Read every value below as a machine-learned estimate of what the stated method would give, not as a calculation or measurement. Some random noise has been added.

Property: pair binding energy (neutral defects, isolated defects minus complex); system: a complex of an As dopant on an O site and a Nb interstitial defect in m-hafnium oxide; surrogate HSE06 hybrid DFT value: 4.3 eV.
Property: E_b (positive if bound) for neutral defects; system: the Ni(Al)–Niᵢ pair in alpha-Al₂O₃; surrogate HSE06 hybrid DFT value: about 1.74 eV.
The table lists the surrogate HSE06 hybrid DFT binding energy (positive if they attract) (between neutral defects) for a hydrogen–iron defect pair (H$_{\mathrm{i}}$–Fe$_{\mathrm{i}}$) in IGZO (P2/m, No. 10, alloy in an ordered configuration) as 0.3 eV.
For the gold(001)-on-Si-ended cobalt monosilicide (111) interface carrying 8.3 atoms/nm² of boron (remark: not checked against measurements), we find the surrogate r2SCAN meta-GGA relaxed work of separation to be 1.91 J m⁻².
Note on nickel in an interstitial position complexed with substitutional magnesium in Ge: association energy for neutral defects (energy released on pairing) with surrogate HSE06 hybrid DFT is 1.6 eV.
The relaxed separation energy per unit area for an overlayer of indium(101) on Al-ended aluminum diboride (0001) with an amount of fluorine equivalent to 1/4 ML at the buried interface (remark: not checked against measurements), according to surrogate r2SCAN meta-GGA, is about 0.4 J m⁻².
System: Ag$_\text{Ge}$-Br$_\text{Ge}$ in zinc-blende GeSi (ordered alloy structure); functional: surrogate HSE06 hybrid DFT; binding energy E$_{b}$ (positive if bound) for neutral pair from neutral constituents: 1.8 eV.
Density functional theory with surrogate r2SCAN meta-GGA puts the interfacial segregation energy (energy at the preferred interface site, taking the semiconductor interior as zero) for an extra scandium atom between lattice sites in the interfacial region of Ir₂Si/SiGe(110) (remark: an idealized interface) at about -2.3 eV.
At the surrogate r²SCAN+rVV10 level, the relaxed adhesion energy (work per area to split the interface, minimized over which surface keeps the impurity) for nickel monoaluminide (110) bonded to zirconium carbide (001) with zirconium at 7.5 atoms per nm² in between (remark: this method has passed no lab check, and failed one on pairs that react) is 3.2 J m⁻².
When a complex of a vacant In site and substitutional Cr on the Ga site in CuAu-I ordered InGaAs2 (ordered arrangement of the alloy atoms) is treated with surrogate HSE06 hybrid DFT, the complex binding energy (energy cost of separating the pair) for neutral defects is 0.58 eV.
The surrogate r2SCAN meta-GGA value of the relaxed interfacial work of separation for titanium aluminide (101) on lanthanum oxyorthosilicate (-101) with boron impurities at 1.2e15 cm⁻² between them (remark: not checked against measurements) is 0.9 J m⁻².
Property: segregation energy (minimum dopant energy over interface sites minus its energy within the semiconductor); system: molybdenum at an interstitial site placed at the bismuth (arsenic type)-on-silicon(100) interface (remark: an idealized interface); surrogate r2SCAN meta-GGA value: -0.2 eV.
Going by surrogate r2SCAN meta-GGA, the segregation energy (final minus initial energy as the dopant leaves the semiconductor interior for the best interface site) for the W_i defect at the interface that germanium(100) forms with strontium (fcc) (remark: an idealized interface) should be about -2.2 eV.
With the surrogate r2SCAN meta-GGA functional, the relaxed film-substrate work of separation for the tungsten(110)/Sr-ended SrVO₃(001) interface after the addition of 10.3 atoms/nm² of nitrogen (remark: not checked against measurements) works out to 1.1 J m⁻².
Surrogate r2SCAN meta-GGA | tungsten on silicon(100) with one antimony atom in place of a host Si atom at the interface (remark: an idealized interface) | interfacial segregation energy (energy at the preferred interface site, taking the semiconductor interior as zero) | about -0.91 eV
The defect-pair binding energy (all species neutral, positive for attraction) obtained with surrogate HSE06 hybrid DFT for the first-neighbour pair formed by a single aluminum adatom and a single niobium adatom in single-layer molybdenum diselenide is 2.1 eV.
For N on As's site next to Sr on Al's site in zinc-blende AlAs (F-43m), surrogate HSE06 hybrid DFT gives the binding energy (positive = bound) for neutral pair from neutral constituents as 1.3 eV.
Property: cumulative binding energy; system: the dopant-decorated vacancy Se3PV in diamond-cubic Ge (Fd-3m) (remark: all defects neutral); surrogate HSE06 hybrid DFT value: about 8.2 eV.
